# Predictions of a model fitted to DFT for possibly hypothetical materials (not calculations)

Calculations on the TaV2/AlGaSb2(001) contact with ML-r²SCAN yield an interfacial energy of 0.57 J m⁻².
With ML-r²SCAN, we obtain for the Be5Au/β-Ga2O3(100) contact an interfacial energy of -3.53 J m⁻².